Surrogate-model predictions for possibly hypothetical materials (not first-principles results)

## Mg-Hf compound Mg$_{8}$Hf$_{3}$ in P$\bar{1}$, triclinic
ML-r2SCAN results
mass per unit volume: 4.95 g/cm3

## Hf$_{3}$Si$_{8}$Pd in R3m, rhombohedral
ML-r2SCAN results
mass per unit volume: 7.25 g/cm3

## Tl$_{2}$TaF$_{7}$ (thallium tantalum fluoride) in C2/c, monoclinic
ML-r2SCAN results
mass per unit volume: 7.13 g/cm3

## PdMgSeO$_{6}$ in P312, trigonal
ML-r2SCANh results
mass per unit volume: 5.48 g/cm3

## Li-Zr-In-Ir compound Li$_{4}$Zr$_{2}$In$_{18}$Ir$_{5}$ in I$\bar{4}$, tetragonal
ML-r2SCAN results
mass per unit volume: 8.90 g/cm3

## IrCoGaAlSc$_{2}$ in P$\bar{3}$m1, trigonal
ML-r2SCAN+rVV10 results
mass per unit volume: 7.64 g/cm3

## V-Pd-Au compound VPdAu in C2/c, monoclinic
ML-r2SCAN results
mass per unit volume: 12.8 g/cm3

## Ag$_{6}$Rh$_{2}$Br$_{15}$ (silver rhodium bromide) in P2$_{1}$, monoclinic
ML-r2SCAN results
mass per unit volume: 5.47 g/cm3